{"formula": "In2NiMnO6", "sg": "P21/c", "xc": "ML-r²SCAN+U and HSE06", "summed IR intensity ΣI_IR [km/mol]": 8001}
{"formula": "Mg3Be3Zn2O8", "sg": "#215", "xc": "ML-r²SCAN+rVV10 and r²SCAN", "summed IR intensity ΣI_IR [km/mol]": 9605}
{"formula": "Ca4MgSi2N6", "sg": "#70", "xc": "ML-DFT-r2SCAN", "summed IR intensity ΣI_IR [km/mol]": 12571}
{"formula": "VZnAuO2F6", "sg": "#107", "xc": "ML-r²SCAN+U and HSE06", "summed IR intensity ΣI_IR [km/mol]": 3923}
{"formula": "NaLaP2O7", "sg": "#4", "xc": "ML-DFT-r2SCAN", "summed IR intensity ΣI_IR [km/mol]": 7737}
{"formula": "AgIn5Se8", "sg": "#111", "xc": "ML-r²SCAN+rVV10 and r²SCAN", "summed IR intensity ΣI_IR [km/mol]": 2217}
{"formula": "KHoS2", "sg": "#166", "xc": "ML-r²SCAN+rVV10 and r²SCAN", "summed IR intensity ΣI_IR [km/mol]": 1399}
{"formula": "Rb3Dy2Co3Br13Cl2", "sg": "#62", "xc": "ML-r²SCAN+rVV10 and r²SCAN", "summed IR intensity ΣI_IR [km/mol]": 1890}
{"formula": "Rb2PdTe3O12", "sg": "R-3m", "xc": "ML-r²SCAN and HSE06", "summed IR intensity ΣI_IR [km/mol]": 12317}
{"formula": "Ba3Br2ClF15", "sg": "Pna21", "xc": "ML-DFT-r2SCAN", "summed IR intensity ΣI_IR [km/mol]": 5731}
{"formula": "K2SnAu4S4", "sg": "#72", "xc": "ML-DFT-r2SCAN", "summed IR intensity ΣI_IR [km/mol]": 1395}
{"formula": "Ba4Nb2O9", "sg": "#176", "xc": "ML-DFT-r2SCAN", "summed IR intensity ΣI_IR [km/mol]": 13158}
{"formula": "PtOF2", "sg": "#198", "xc": "ML-r²SCAN+rVV10 and r²SCAN", "summed IR intensity ΣI_IR [km/mol]": 904}
{"formula": "C5H6O4", "sg": "#2", "xc": "ML-r²SCAN+rVV10 and r²SCAN", "summed IR intensity ΣI_IR [km/mol]": 6284}
{"formula": "SrTa2S6", "sg": "#12", "xc": "ML-DFT-r2SCAN", "summed IR intensity ΣI_IR [km/mol]": 4613}
{"formula": "NaCa3TaO6", "sg": "P21/m", "xc": "ML-r²SCAN+U and HSE06", "summed IR intensity ΣI_IR [km/mol]": 8828}
{"formula": "Ga2Mn2O7", "sg": "Fd-3m", "xc": "ML-PBEsol+U", "summed IR intensity ΣI_IR [km/mol]": 11136}
{"formula": "Ba4Ta2O9", "sg": "P21", "xc": "ML-DFT-r2SCAN", "summed IR intensity ΣI_IR [km/mol]": 13563}
{"formula": "Pt3Sn2Ge3P6", "sg": "#217", "xc": "ML-DFT-r2SCAN", "summed IR intensity ΣI_IR [km/mol]": 3968}
{"formula": "LiPO3", "sg": "#14", "xc": "ML-DFT-r2SCAN", "summed IR intensity ΣI_IR [km/mol]": 3495}
{"formula": "K2GeP2", "sg": "Ibam", "xc": "ML-r²SCAN+rVV10 and r²SCAN", "summed IR intensity ΣI_IR [km/mol]": 1481}
{"formula": "BaSn5O11", "sg": "#8", "xc": "ML-DFT-r2SCAN", "summed IR intensity ΣI_IR [km/mol]": 11758}
{"formula": "C9H9ClN4O", "sg": "#2", "xc": "ML-DFT-r2SCAN", "summed IR intensity ΣI_IR [km/mol]": 6735}
{"formula": "Ba2InSe4", "sg": "#2", "xc": "ML-r²SCAN+rVV10 and r²SCAN", "summed IR intensity ΣI_IR [km/mol]": 1028}
{"formula": "B2SeS2", "sg": "#109", "xc": "ML-r²SCAN+rVV10 and r²SCAN", "summed IR intensity ΣI_IR [km/mol]": 1635}
{"formula": "In7SiCAs7S32", "sg": "#8", "xc": "ML-r²SCAN+rVV10 and r²SCAN", "summed IR intensity ΣI_IR [km/mol]": 7486}
{"formula": "CaInSbO5", "sg": "#15", "xc": "ML-r²SCAN+U and HSE06", "summed IR intensity ΣI_IR [km/mol]": 5413}
{"formula": "Mg3ZnTe4", "sg": "I-42m", "xc": "ML-r²SCAN and PBEsol+U", "summed IR intensity ΣI_IR [km/mol]": 1843}
{"formula": "Cu2Co(SeO3)2Cl2", "sg": "Pnnm", "xc": "ML-r²SCAN+U and HSE06", "summed IR intensity ΣI_IR [km/mol]": 5910}
{"formula": "KUF6", "sg": "#148", "xc": "ML-r²SCAN+U and HSE06", "summed IR intensity ΣI_IR [km/mol]": 1827}
{"formula": "Y3GaCo2Mo3O18", "sg": "#188", "xc": "ML-PBEsol+U", "summed IR intensity ΣI_IR [km/mol]": 25035}
{"formula": "RbOsO4", "sg": "#88", "xc": "ML-r²SCAN and HSE06", "summed IR intensity ΣI_IR [km/mol]": 1616}